Learned estimates of DFT results for known or invented materials (not first-principles results).

Q: What does ML-DFT (r2SCAN) give for Sc$_{6}$SrSb$_{2}$ [No. 164]?
A: The interband ε2 (1.25 eV) is 19.

Task: estimate the ML-DFT (r2SCAN) result for tantalum monophosphide (TaP) [No. 62].
Answer: interband ε2 (1.25 eV) 27

Q: What does ML-DFT (r2SCAN) give for Sn$_{2}$CoV$_{6}$ [No. 164]?
A: The interband ε2 (1.25 eV) is 33.

Task: estimate the ML-DFT (r2SCAN) result for Nb$_{2}$CuZn$_{5}$ [No. 123].
Answer: interband ε2 (1.25 eV) 21

Task: estimate the ML-DFT (r2SCAN) result for SrSnGe [P213].
Answer: interband ε2 (1.25 eV) 16

Task: estimate the ML-r2SCAN+rVV10 result for Ba$_{2}$Pt$_{4}$InSb$_{3}$ [No. 115].
Answer: interband ε2 (1.25 eV) 18

Q: What does ML-DFT (r2SCAN) give for CaAlSi$_{2}$ [No. 164]?
A: The interband ε2 (1.25 eV) is 5.7.

Task: estimate the ML-DFT (r2SCAN) result for CaHfMo$_{4}$ [No. 216].
Answer: interband ε2 (1.25 eV) 41

Task: estimate the ML-DFT (r2SCAN) result for Y2ZrGa4Cu4Ge [P-62m].
Answer: interband ε2 (1.25 eV) 30

Q: What does ML-DFT (r2SCAN) give for Ba$_{2}$Sb$_{3}$In$_{4}$Ga [No. 115]?
A: The interband ε2 (1.25 eV) is 17.

Task: estimate the ML-DFT (r2SCAN) result for Ti$_{4}$InN$_{2}$ [No. 63].
Answer: interband ε2 (1.25 eV) 27

Task: estimate the ML-DFT (r2SCAN) result for Ce$_{6}$SiS$_{5}$ [No. 12].
Answer: interband ε2 (1.25 eV) 8

Task: estimate the ML-DFT (r2SCAN) result for Ca$_{2}$Ni$_{4}$Sb$_{3}$As [No. 115].
Answer: interband ε2 (1.25 eV) 19

Q: What does ML-DFT (r2SCAN) give for V$_{3}$In$_{3}$CuGe$_{2}$ [No. 189]?
A: The interband ε2 (1.25 eV) is 28.

Task: estimate the ML-DFT (r2SCAN) result for Ti11BiSb7 [Pbcn].
Answer: interband ε2 (1.25 eV) 29

Task: estimate the ML-DFT (r2SCAN) result for BaAg$_{2}$AuIn [No. 44].
Answer: interband ε2 (1.25 eV) 29